ML-r2SCAN predicts that triclinic Li₃₂Po₃SeN₈ (P1̄) has a Froehlich coupling parameter of the electron polaron of 1.24.
ML-r2SCAN predicts that tetragonal ZnSi₄O₉ (P4/n) has a Froehlich coupling parameter of the electron polaron of 2.15.
ML-r2SCAN gives Ca3Hf11SO24 (Cmcm) a Froehlich coupling parameter of the electron polaron of 4.4.
ML-r2SCAN gives hexagonal lithium metaplumbate (P6₃/mcm) a Froehlich coupling parameter of the electron polaron of 1.71.
ML-r2SCAN+rVV10 and r2SCAN predicts that cubic cesium hexabromoplatinate(IV) (Fm3̄m) has a Froehlich coupling parameter of the electron polaron of 1.84.
ML-r2SCAN gives ScGa3N4 (Cm) a Froehlich coupling parameter of the electron polaron of 0.51.
ML-r2SCAN gives Al2SiS (I-42d) a Froehlich coupling parameter of the electron polaron of 0.337.
ML-r2SCAN gives rhombohedral NbCuSi₆TeSe₆ (R3m) a Froehlich coupling parameter of the electron polaron of 0.179.
ML-r2SCAN predicts that Ga2Ge2TeSe (Pm) has a Froehlich coupling parameter of the electron polaron of 0.120.
ML-r2SCAN gives tetragonal Li₂GaTlPo₄ (I4̄2m) a Froehlich coupling parameter of the electron polaron of 0.223.
ML-r2SCAN predicts that Ba2SiC2Se (C2/c) has a Froehlich coupling parameter of the electron polaron of 2.24.
ML-r2SCAN predicts that orthorhombic Sb₂O₂S (Pnnm) has a Froehlich coupling parameter of the electron polaron of 1.72.